Neural-network predictions for real and hypothetical materials (not simulated directly).

fcc Pt(111)/2H-AgAlO2(10-10); ML-r²SCAN+rVV10 (remark: this method failed a lab check); interface separation energy: 1.36 J/m^2
film of NbGe2 on CdSe(10-10); ML-DFT-r2SCAN; specific interfacial energy: 1.13 J/m^2